Machine-learning estimates, not calculations

Within estimated DFT-HSE06, Mg on Si's site next to Te on O's site in alpha-quartz SiO2 (P3221) is found to have a binding energy of the complex for Mg_{Si} (q = 0) + Te_{O} (q = 0) ⇌ (Mg_{Si}-Te_{O}) (q = 0) (isolated defects minus complex) of 5.01 eV.

The (Ga_{Si}–K_{i}) defect complex in beta-Si3N4 was studied in ML-estimated DFT-HSE06, where its binding energy of the complex for Fermi energy at mid-gap (isolated defects minus complex) equals 0.77 eV.

Within surrogate DFT-HSE06, P on O's site next to a vacancy of Hf in HfZrO4 (Pc) (an ordered alloy) is found to have a binding energy of the complex for P_{O} (q = +5) + V_{Hf} (q = -2) ⇌ (P_{O}-V_{Hf}) (q = +3) (isolated defects minus complex) of 7.21 eV.

Within ML-predicted DFT-HSE06, the (Si_{Zr}–Co_{i}) defect complex in m-ZrO2 is found to have a binding energy of the complex for Fermi level at the host's own trapped hole's level (isolated defects minus complex) of 0.66 eV.

Within ML-estimated DFT-HSE06, the (Be_{Al}–Cl_{N}) defect complex in wurtzite AlN (P6_3mc) is found to have a binding energy of the complex for Be_{Al} (q = -1) + Cl_{N} (q = 0) ⇌ (Be_{Al}-Cl_{N}) (q = -1) (isolated defects minus complex) of 1.17 eV.

The (Cl_{O}–Mo_{In}) defect complex in bixbyite In2O3 was studied in ML-DFT-HSE06, where its binding energy of the complex for Cl_{O} (q = +1) + Mo_{In} (q = +1) ⇌ (Cl_{O}-Mo_{In}) (q = +2) (isolated defects minus complex) equals -0.46 eV.

The (Ag_{Hf}–Re_{Hf}) defect complex in HfO2 (Pca2_1) was studied in ML-DFT-HSE06, where its binding energy of the complex for Ag_{Hf} (q = -3) + Re_{Hf} (q = 0) ⇌ (Ag_{Hf}-Re_{Hf}) (q = -3) (isolated defects minus complex) equals 0.23 eV.

The (Zr_{Ga}–Li_{i}) defect complex in β-Ga2O3 (C2/m) was studied in ML-DFT-HSE06, where its binding energy of the complex for Fermi energy at mid-gap (isolated defects minus complex) equals -0.39 eV.

Within estimated DFT-HSE06, As on O's site next to interstitial F in ZrSiO4 (I41/amd) is found to have a binding energy of the complex for As_{O} (q = -1) + F_{i} (q = -1) ⇌ (As_{O}-F_{i}) (q = -2) (isolated defects minus complex) of 0.08 eV.

Within ML-estimated DFT-HSE06, Li on C's site next to N on C's site in 4H-SiC (P63mc) is found to have a binding energy of the complex for neutral defects (isolated defects minus complex) of 2.81 eV.

Within ML-DFT-HSE06, Hf on Ti's site next to Mg on Ti's site in anatase TiO2 (I41/amd) is found to have a binding energy of the complex for Hf_{Ti} (q = 0) + Mg_{Ti} (q = +1) ⇌ (Hf_{Ti}-Mg_{Ti}) (q = +1) (isolated defects minus complex) of 0.07 eV.

Within estimated DFT-HSE06, Al on Mo's site next to Ta on Mo's site in 2H-MoS2 (P63/mmc) is found to have a binding energy of the complex for neutral defects (isolated defects minus complex) of -0.12 eV.

The (Zn_{Si}–C_{i}) defect complex in zinc-blende SiGe (F-43m) (compositionally ordered alloy) was studied in ML-DFT-HSE06, where its binding energy of the complex for Zn_{Si} (q = -1) + C_{i} (q = 0) ⇌ (Zn_{Si}-C_{i}) (q = -1) (isolated defects minus complex) equals 0.97 eV.

Within surrogate DFT-HSE06, the (Cl_{C}–N_{i}) defect complex in C (Fd-3m) is found to have a binding energy of the complex for Cl_{C} (q = +1) + N_{i} (q = 0) ⇌ (Cl_{C}-N_{i}) (q = +1) (isolated defects minus complex) of 4.32 eV.

The (Mo_{Ga}–P_{N}) defect complex in hexagonal GaN was studied in surrogate DFT-HSE06, where its binding energy of the complex for Mo_{Ga} (q = +1) + P_{N} (q = 0) ⇌ (Mo_{Ga}-P_{N}) (q = +1) (isolated defects minus complex) equals 0.43 eV.

Within estimated DFT-HSE06, the (Cd_{Al}–Mn_{i}) defect complex in alpha-Al2O3 is found to have a binding energy of the complex for Cd_{Al} (q = 0) + Mn_{i} (q = +4) ⇌ (Cd_{Al}-Mn_{i}) (q = +4) (isolated defects minus complex) of 0.95 eV.

Within ML-DFT-HSE06, interstitial Li next to interstitial Na in cubic Y2O3 (Ia-3) is found to have a binding energy of the complex for Li_{i} (q = -1) + Na_{i} (q = 0) ⇌ (Li_{i}-Na_{i}) (q = -1) (isolated defects minus complex) of 0.26 eV.

The (Mg_{W}–Cu_{i}) defect complex in 2H-WSe2 was studied in ML-predicted DFT-HSE06, where its binding energy of the complex for Mg_{W} (q = 0) + Cu_{i} (q = +1) ⇌ (Mg_{W}-Cu_{i}) (q = +1) (isolated defects minus complex) equals 0.51 eV.

S on P's site next to interstitial N in zinc-blende InP (F-43m) was studied in ML-estimated DFT-HSE06, where its binding energy of the complex for Fermi energy at mid-gap (isolated defects minus complex) equals 0.42 eV.

Within ML-predicted DFT-HSE06, the (Co_{i}–Mg_{i}) defect complex in rock-salt MgO is found to have a binding energy of the complex for neutral defects (isolated defects minus complex) of 1.08 eV.

The (Ag_{Si}–Sn_{Si}) defect complex in diamond cubic Si was studied in ML-predicted DFT-HSE06, where its binding energy of the complex for Ag_{Si} (q = -1) + Sn_{Si} (q = 0) ⇌ (Ag_{Si}-Sn_{Si}) (q = -1) (isolated defects minus complex) equals 0.31 eV.

Cd on Hf's site next to Mo on Hf's site in HfSiO4 (I41/amd) was studied in ML-DFT-HSE06, where its binding energy of the complex for Cd_{Hf} (q = -2) + Mo_{Hf} (q = -2) ⇌ (Cd_{Hf}-Mo_{Hf}) (q = -4) (isolated defects minus complex) equals -1.12 eV.

Br on As's site next to Sn on Al's site in zinc-blende AlAs (F-43m) was studied in ML-predicted DFT-HSE06, where its binding energy of the complex for neutral defects (isolated defects minus complex) equals 0.6 eV.

Se on As's site next to Ta on Ga's site in zinc-blende GaAs (F-43m) was studied in ML-estimated DFT-HSE06, where its binding energy of the complex for Se_{As} (q = +1) + Ta_{Ga} (q = +1) ⇌ (Se_{As}-Ta_{Ga}) (q = +2) (isolated defects minus complex) equals -0.25 eV.

The (Mn_{B}–Sc_{B}) defect complex in c-BN was studied in surrogate DFT-HSE06, where its binding energy of the complex for Mn_{B} (q = 0) + Sc_{B} (q = 0) ⇌ (Mn_{B}-Sc_{B}) (q = 0) (isolated defects minus complex) equals 0.37 eV.

Within surrogate DFT-HSE06, Fe on Sn's site next to interstitial H in rutile SnO2 (P42/mnm) is found to have a binding energy of the complex for neutral defects (isolated defects minus complex) of 0.23 eV.

Sb on Ge's site next to interstitial Cu in diamond-cubic Ge (Fd-3m) was studied in surrogate DFT-HSE06, where its binding energy of the complex for neutral defects (isolated defects minus complex) equals -0.11 eV.